F in Rh at 850 K / ML-r²SCAN / grain-boundary segregation free energy ΔG$_{seg}$: -1.34 eV
W host with Ga solute at T = 600 K / ML-r²SCAN / grain-boundary segregation free energy ΔG$_{seg}$: -1.00 eV
Cu host with Au solute at T = 500 K / ML-r²SCAN / grain-boundary segregation free energy ΔG$_{seg}$: -0.33 eV
Y in Al at 550 K / ML-r²SCAN / grain-boundary segregation free energy ΔG$_{seg}$: -0.93 eV
Pt host with Cr solute at T = 500 K / ML-r²SCAN / grain-boundary segregation free energy ΔG$_{seg}$: 0.06 eV
Cu host with Ga solute at T = 500 K / ML-r²SCAN / grain-boundary segregation free energy ΔG$_{seg}$: -0.23 eV
Pt host with H solute at T = 550 K / ML-r²SCAN / grain-boundary segregation free energy ΔG$_{seg}$: -0.14 eV
Ta host with Te solute at T = 500 K / ML-r²SCAN / grain-boundary segregation free energy ΔG$_{seg}$: -0.96 eV
Mo host with Ba solute at T = 550 K / ML-r²SCAN / grain-boundary segregation free energy ΔG$_{seg}$: -2.55 eV
Cu host with Ga solute at T = 850 K / ML-r²SCAN / grain-boundary segregation free energy ΔG$_{seg}$: -0.22 eV
Tc in Ag at 850 K / ML-r²SCAN / grain-boundary segregation free energy ΔG$_{seg}$: -0.03 eV
Ni host with Mo solute at T = 600 K / ML-r²SCAN / grain-boundary segregation free energy ΔG$_{seg}$: -0.28 eV
Ta host with Br solute at T = 500 K / ML-r²SCAN / grain-boundary segregation free energy ΔG$_{seg}$: -1.58 eV
Pd in Mo at 650 K / ML-r²SCAN / grain-boundary segregation free energy ΔG$_{seg}$: -1.16 eV
Al host with Pt solute at T = 550 K / ML-r²SCAN / grain-boundary segregation free energy ΔG$_{seg}$: -0.57 eV
Cu host with As solute at T = 500 K / ML-r²SCAN / grain-boundary segregation free energy ΔG$_{seg}$: -0.62 eV